All values below are estimates from a machine-learned model of what the named method would give, not calculations or measurements. Some random noise has been added.

The bulk-to-interface transfer energy (dopant energy at the best interface site minus that in the semiconductor) obtained with ML-estimated DFT (r2SCAN) for one Sb atom in place of a host Si atom at the interface of Si(110) with an overlayer of Re (remark: an idealized interface) is about -0.7 eV.
Next is an oxygen interstitial next to cobalt at a substitutional site in Si, where ML-estimated hybrid DFT (HSE06) puts the pair binding energy (positive = bound) for neutral pair from neutral constituents at -0.01 eV.
Here the work of separation after relaxation for the Ir(001)/Y$_2$O$_3$(110) (bixbyite structure) interface after the addition of a sheet density of 1.4e15 Ti atoms per cm² (remark: this method failed a lab check: a work of adhesion's change between two substrates) is given by ML-estimated r²SCAN+rVV10 as 2.5 J/m2.
Property: binding energy (neutral pair from neutral constituents, energy released on pairing); system: a scandium–indium defect pair (Sc(i)–In(Si)) in Si-I; ML-estimated hybrid DFT (HSE06) value: 1.9 eV.
What does ML-estimated hybrid DFT (HSE06) give for the association energy (isolated defects minus complex) for neutral pair from neutral constituents of the complex formed by P at a substitutional site and an interstitial Nb atom in diamond cubic silicon? about 0.8 eV.
